# Estimates from a network trained on simulations for possibly hypothetical materials

Fe2MoO6 (space group P42/mnm), Ga on Fe's site by ML-HSE06 (remark: further charges may be stable) -> trap level E_t − E_v (+/0) 0.3 eV
Fm-3m Au(100) on F-43m GaAs(110) by ML-r²SCAN+rVV10 with HSE06 band edges (remark: this method failed a lab check) -> n-type SBH 0.8 eV